Surrogate-model predictions

P63/mmc Sr(0001)/P4/nmm SnO(001) by ML-r2SCAN+rVV10 (remark: this method failed a lab check: work of separation) → ideal work of separation 0.68 J/m2
I-42d CuBSe2(101) on Amm2 BaTiO3(010) by ML-r2SCAN+rVV10 → ideal work of separation 0.93 J/m2
P63/mmc BaAgSb(10-10)/P63/mmc MoTe2(0001) by ML-r2SCAN+rVV10 → ideal work of separation 0.54 J/m2
Fm-3m GeTe(111)/P-62m CaAgAs(10-10) by ML-r2SCAN+rVV10 → ideal work of separation 1.23 J/m2
P63/mcm Zr5Si3(10-10) on P63/m Nb3Se4(10-10) by ML-r2SCAN+rVV10 → ideal work of separation 2.23 J/m2
P4/mmm TiAl(001)/P-43m Cu3TaSe4(100) by ML-r2SCAN+rVV10 (remark: this method failed a lab check: work of separation) → ideal work of separation 2.66 J/m2
Pnma NiSi(001)/Fm-3m Pt(100) by ML-r2SCAN+rVV10 → ideal work of separation 4.86 J/m2
P42/mnm TiO2(100)/R-3m KLaTe2(10-11) by ML-r2SCAN+rVV10 → ideal work of separation 0.62 J/m2
P63/mmc Ti3Al(10-10)/Fm-3m Al(111) by ML-r2SCAN+rVV10 → ideal work of separation 3.27 J/m2
Ir(001)/ZnTiO3(0001) stack by ML-r2SCAN+rVV10 (remark: this method failed a lab check: a work of adhesion's change between two substrates) → ideal work of separation 1.32 J/m2
Fd-3m LiZn(100)/P63/mmc SrAgP(10-10) by ML-r2SCAN+rVV10 (remark: this method failed a lab check: work of separation) → ideal work of separation 1.16 J/m2
Fm-3m Ac(111) on P-3m1 Li2CeN2(0001) by ML-r2SCAN+rVV10 (remark: this method failed a lab check: work of separation) → ideal work of separation 0.47 J/m2
P6/mmm LaGa2(10-12)/Pm-3m SrMg(110) by ML-r2SCAN+rVV10 → ideal work of separation 1.61 J/m2
Sb(0001)/ThO2(110) stack by ML-r2SCAN+rVV10 (remark: this method failed a lab check: a work of adhesion's change between two substrates) → ideal work of separation 0.49 J/m2
R-3 CaPdF6(01-12)/Pbcn CaNb2O6(100) by ML-r2SCAN+rVV10 → ideal work of separation 0.93 J/m2
C2/m Ga2O3(100)/P3121 Te(10-10) by ML-r2SCAN+rVV10 → ideal work of separation 0.34 J/m2
Fd-3m Ti2C(110) on Pnma YF3(010) by ML-r2SCAN+rVV10 (remark: this method failed a lab check: work of separation) → ideal work of separation 0.96 J/m2
I4/mmm Pt2Si(112) on Cmcm NiB(010) by ML-r2SCAN+rVV10 → ideal work of separation 2.71 J/m2
In(101)/KBr(001) stack by ML-r2SCAN+rVV10 (remark: this method failed a lab check: a work of adhesion's change between two substrates) → ideal work of separation 0.26 J/m2
Cmcm YGe3(001)/P4/mmm PdHg(101) by ML-r2SCAN+rVV10 → ideal work of separation 1.9 J/m2
P-3m1 TiTe2(0001)/P63/mmc Ti3Al(0001) by ML-r2SCAN+rVV10 → ideal work of separation 1.7 J/m2
P42/mnm RuO2(100)/Pca21 PtGeSe(010) by ML-r2SCAN+rVV10 (remark: this method failed a lab check: work of separation) → ideal work of separation 0.56 J/m2
I4/mmm NbGa3(001)/P63/m Sr3GaN3(0001) by ML-r2SCAN+rVV10 (remark: this method failed a lab check: work of separation) → ideal work of separation 1.51 J/m2
Re(0001) on Mo-ended MoB2(0001) (rhombohedral MoB2 structure) by ML-r2SCAN+rVV10 (remark: this method has passed no lab check, and failed one on pairs that react) → ideal work of separation 5.22 J/m2